A fitted model's guesses for known or invented materials (not first-principles results)

## CaGa2S4 in Fddd, Gd on Ca's site
ML-HSE06 hybrid DFT results
remark: further charges may be stable; 4f levels left out
transition level above valence band (+1/0): 3.43 eV

## C2H5NaO6P2Zn in P21/c, S on O's site
ML-r2SCAN+rVV10 with HSE06 band edges results
remark: further charges may be stable
transition level above valence band (+1/0): 0.82 eV

## Ta3N5 in Cmcm, W on Ta's site
ML-HSE06 hybrid DFT results
remark: further charges may be stable
transition level above valence band (+1/0): 2.12 eV

## C16H16O5S in P-1, Br dopant on an O site (BrO)
ML-DD-RSH-CAM results
remark: further charges may be stable
transition level above valence band (+1/0): 2.02 eV

## wadeite (ZrK2Si3O9), Y dopant on a Zr site (YZr)
ML-HSE06 hybrid DFT results
remark: further charges may be stable
transition level above valence band (+1/0): 0.41 eV

## Mg2SnSiP4 in I-4, Si vacancy
ML-HSE06 hybrid DFT results
remark: further charges may be stable
transition level above valence band (+1/0): 0.62 eV

## SnPt2S6 in C2/m, H at an interstitial site (H(i))
ML-DD-RSH-CAM results
remark: further charges may be stable
transition level above valence band (+1/0): 1.27 eV

## MgCa2As2 in Cmc2_1, Hf dopant on an As site (HfAs)
ML-r2SCAN+rVV10 with HSE06 band edges results
remark: further charges may be stable
transition level above valence band (+1/0): 0.53 eV

## HfO2 in Pca2_1, Ta dopant on a Hf site (TaHf)
ML-PBE0 results
remark: further charges may be stable
transition level above valence band (+1/0): 4.96 eV

## NaRhS2 in P-3m1, interstitial Na
ML-r2SCAN with HSE06 band edges results
remark: further charges may be stable
transition level above valence band (+1/0): 1.84 eV

## NaAu(IO3)4 in P1, interstitial H
ML-DD-RSH-CAM results
remark: further charges may be stable
transition level above valence band (+1/0): 3.23 eV

## Ni3Cs2S4 in P6_3/mmc, Cl dopant on a S site (ClS)
ML-HSE06 hybrid DFT results
remark: further charges may be stable
transition level above valence band (+1/0): 0.88 eV

## Al2MnO4 in P2_1/c, Te dopant on an Al site (TeAl)
ML-r2SCAN with HSE06 band edges results
remark: further charges may be stable
transition level above valence band (+1/0): 2.81 eV

## BeLiN in P2_1/c, Mg dopant on a Li site (MgLi)
ML-DD-RSH-CAM results
remark: further charges may be stable
transition level above valence band (+1/0): 4.26 eV

## CrMgO4 in Cmcm, Co dopant on a Mg site (CoMg)
ML-r2SCAN with HSE06 band edges results
remark: further charges may be stable
transition level above valence band (+1/0): 1.40 eV

## In4CdSb4Se in Cm, Sm dopant on a Cd site (SmCd)
ML-DD-RSH-CAM results
remark: further charges may be stable; 4f levels left out
transition level above valence band (+1/0): 0.46 eV